Estimated by a model fitted to DFT

1. HfGe₂(010) (Cmcm)/Ti₃AlN(110) (Pm3̄m) interface: estimated r2SCAN+rVV10 ideal work of separation 3.8 J/m^2
2. I4/mcm TlInSe2(100) on I-42d AgAlSe2(101): estimated r2SCAN+rVV10 ideal work of separation 0.4 J/m^2
3. LaMg₃(110) (Fm3̄m)/Gd₂Ti₂O₇(110) (Fd3̄m) interface: estimated r2SCAN+rVV10 (remark: this method failed a lab check: work of separation) ideal work of separation 1.5 J/m^2
4. TmMg(110) (Pm3̄m)/MgAg(100) (Pm3̄m) interface: estimated r2SCAN+rVV10 ideal work of separation 2.2 J/m^2
5. P-3m1 MgBr2(0001) on Fddd RuAl2(111): estimated r2SCAN+rVV10 ideal work of separation 0.2 J/m^2
6. TiAlN₂(001) (P4/mmm) [rock salt (100)]/FeAl₃Si₂(001) (Pbcn) interface: estimated r2SCAN+rVV10 ideal work of separation 2.6 J/m^2
7. Bi(011̄5) (R3̄m)/TiC(100) (Fm3̄m) interface: estimated r2SCAN+rVV10 ideal work of separation 0.9 J/m^2
8. Ibam SiSe2(010) on Pna21 BiInO3(110): estimated r2SCAN+rVV10 ideal work of separation 0.3 J/m^2
9. TbHg(100) (Pm3̄m)/SnS₂(0001) (P3̄m1) interface: estimated r2SCAN+rVV10 (remark: this method failed a lab check: work of separation) ideal work of separation 4.3 J/m^2
10. MgAg(100) (Pm3̄m)/NaF(100) (Fm3̄m) interface: estimated r2SCAN+rVV10 (remark: this method failed a lab check: work of separation) ideal work of separation 0.9 J/m^2
11. SrO(100) (Fm3̄m)/BaAl₂O₄(0001) (P6₃22) interface: estimated r2SCAN+rVV10 ideal work of separation 1.6 J/m^2
12. I4/mcm CuAl2(110) on Fm-3m YSe(100): estimated r2SCAN+rVV10 ideal work of separation 1.6 J/m^2
13. NdTe(100) (Fm3̄m)/AgSbF₆(100) (Ia3̄) interface: estimated r2SCAN+rVV10 (remark: this method failed a lab check: work of separation) ideal work of separation 2.6 J/m^2
14. TiN(100) (Fm3̄m)/VTc(100) (Pm3̄m) interface: estimated r2SCAN+rVV10 ideal work of separation 5.4 J/m^2
15. RbLaO₂(101̄4) (R3̄m)/RbO(011) (Immm) interface: estimated r2SCAN+rVV10 ideal work of separation 0.3 J/m^2
16. YP(100) (Fm3̄m)/Dy(101̄0) (P6₃/mmc) interface: estimated r2SCAN+rVV10 ideal work of separation 1.6 J/m^2